Machine-learning estimates, not calculations

Within surrogate r²SCAN+rVV10, a nickel germanide (101)/sodium oxide (111) junction (remark: this method failed a lab check: work of separation) is found to have a work of separation W_sep of 0.9 J/m².

Within surrogate r²SCAN+rVV10, Pa-3 PdAs2(111) on R-3c Cr2O3(0001) (remark: this method failed a lab check: work of separation) is found to have a work of separation W_sep of 1.4 J/m².

a Ti5Se4 (100)/copper (110) junction was studied in surrogate r²SCAN+rVV10, where its work of separation W_sep equals 1.1 J/m².

Within surrogate r²SCAN+rVV10, a tantalum triselenide (001)/molybdenum digermanide (001) junction is found to have a work of separation W_sep of 1.7 J/m².